| crystal | space group | system | method | remark | result |
|---|---|---|---|---|---|
| Ca2NiRhO6 | C2/m | - | ML-HSE06 | - | static k value 24.3 |
| amorphous C86H14 at 2.401 g/cm³ | - | - | ML-r2SCAN+rVV10 | a learned potential made the glass | modulus of elasticity 331 GPa |
| a-Si₀.₆₅Ti₀.₂₆Y₀.₀₉O₁.₉₆ | - | - | an ML model of a learned potential | - | mass density (ρ) 2.77 g cm⁻³ |
| Ca6Au2Si9 | Fmmm | neutral Ca vacancy, Ca-rich | ML-r2SCAN | - | defect formation enthalpy ΔHf 3.31 eV |
| GaAl3Sb4 | Pmn21 | interstitial Cu | an ML model of the study of a defect (r2SCAN+rVV10, against HSE06's band edges) | further charges may be stable | E_form (mid-gap Fermi level, growth conditions favoring the defect) 1.38 eV |
| FePb₂ | I4/mcm, tetragonal | (Fe_Pb + Pb_Fe) defect complex, charge: 0 | ML-r2SCAN | - | formation energy of a pair of neighbouring anti-site defects 1.98 eV |
| Ag2Ga2GeO6 | C2/m | - | ML-r2SCAN+U and HSE06 | - | optical dielectric constant 3.93 |
| (001) Ba₂Y(ScO₃)₂Br surface | P2₁/m, monoclinic | - | ML-r2SCAN | - | E_vac − E_VBM 5.69 eV |
| Pbam PbZrO3(001) on I4/mmm Na2HgO2(001) | - | - | ML-r2SCAN+rVV10 | this method failed a lab check | work of separation W_sep 1.29 J/m2 |
| Li3Ca2BiO6 | Fddd | (010) surface | ML-r2SCAN | - | E_vac − E_VBM 5.12 eV |
| Ge/Ge₀.₅₃₁₂₅Si₀.₄₆₈₇₅ interface, strained to Si₀.₁₂₅Ge₀.₈₇₅ (110) | - | - | ML-HSE06 + SOC | this method failed a lab check | valence band lineup (Ge measured from Si₀.₄₆₈₇₅Ge₀.₅₃₁₂₅) 0.36 eV |
| (100) Nb₂MoRu surface | Fm3̄m, cubic | - | ML-RPBE | - | Ead of H using RPBE -0.69 eV |
| BaTa2O6 | Fm-3m | - | ML-HSE06 | - | estimated bandgap 3.41 eV |
| (101̄) Li₂Ta₂SiPb₂O₁₀ surface | Pm, monoclinic | from the bulk band edges | ML-HSE06 | - | E_vac − E_VBM 6.85 eV |
| Pa-3 PtAs2(110) on P63/mmc MoSe2(0001), fit 2 | - | - | ML-r2SCAN+rVV10 with HSE06 band edges | - | valence band lineup (PtAs₂ measured from MoSe₂) 0.16 eV |
| C₁₉H₁₅BiO₄S | P1̄, triclinic | at 300 kelvin | ML-r2SCAN+rVV10 | - | lattice thermal conductivity κ_pure of isotopically pure material 1.26 W/mK |
| a-La₀.₇₁In₀.₁₆W₀.₁₃O₁.₇ | - | - | ML-r2SCAN+rVV10 | a learned potential made the glass | mass density (ρ) 6.48 g cm⁻³ |
| (010) Rh2O3(II)-type Cr₂O₃ surface | - | - | ML-r2SCAN+U | - | E_surf 2.06 J/m2 |
| BaNb₂O₄ | Pbcm, orthorhombic | - | ML-r2SCAN+U | - | electron band mass 1.19 m_0 |
| a-Si₀.₇₂Al₀.₂₈O₁.₈₆ | - | - | an ML model of a learned potential | - | mass density (ρ) 2.30 g cm⁻³ |
| amorphous SiO2/HfO2 with an oxide layer of 75% Sn and 25% Pr | - | - | ML-r2SCAN | a learned potential made the glass; this method failed a lab check; the HfO2 is largely crystalline | gate threshold voltage shift -0.182 V |
| (111) TiSi₂ surface | Cmcm, orthorhombic | - | ML-PBEsol | - | electron work function 4.36 eV |
| RbHg₂AlTe₄ | P3₁21, trigonal | - | ML-HSE06 | - | estimated bandgap 1.78 eV |
| I41/amd Sn(101) on I4/mcm CoSn2(101) | - | - | ML-r2SCAN+rVV10 | this method failed a lab check | work of separation W_sep 1.28 J/m2 |
| amorphous lanthanum silicon titanium oxynitride (La₀.₅₂Si₀.₄₄Ti₀.₀₄O₀.₉₆₃N₀.₅₁₈) | - | - | an ML model of a learned potential | - | mass density (ρ) 4.96 g cm⁻³ |
| Ag₄CrSe₅ | R3m, rhombohedral | - | ML-r2SCAN+rVV10 | - | estimated bandgap 0.00 eV |
| Au₇Hf₁₈N₁₂ | Pmma, orthorhombic | - | ML-PBEsol | - | estimated bandgap 0.00 eV |
| YAl7Ge5Pt2 | Pmm2 | - | ML-r2SCAN | - | estimated bandgap 0.00 eV |
| Ba₄Ga₃Si | Amm2, orthorhombic | - | ML-r2SCAN | - | G-modulus 15.4 GPa |
| NaSbO₃/AgNb₀.₇₅Ta₀.₂₅O₃ interface, strained to KTaO₃ (001) | - | - | an ML model of a dielectric-dependent hybrid + SOC | this method failed a lab check | valence band lineup (NaSbO₃ measured from AgTa₀.₂₅Nb₀.₇₅O₃) -1.24 eV |
| hexagonal NbN(101̄0)/SrSb₂O₆(101̄1) contact | - | - | ML-r2SCAN+rVV10 with HSE06 band edges | this method failed a lab check | n-SBH 1.36 eV |
| Co(0001)/CaCO₃(101̄4) (calcite type) interface | - | - | ML-r2SCAN+rVV10 with HSE06 band edges | - | n-SBH 3.64 eV |